Estimated by a model fitted to DFT

monoclinic HfO₂, lanthanum incorporated on the hafnium sublattice neighboring iron incorporated on the hafnium sublattice by ML-predicted HSE06 (remark: shallow levels aren't counted) => (-2/-3) CTL above the VBM 3.68 eV